- SnIn2SrCl6 (R3, rhombohedral): ML-r2SCAN+rVV10 shifted to the HSE06 gap index of refraction at 589 nm for light polarized perpendicular to the c-axis 2.08
- Li2FeCoP4O14 (P1, triclinic): ML-r2SCAN+U shifted to the HSE06 gap static electronic birefringence 0.056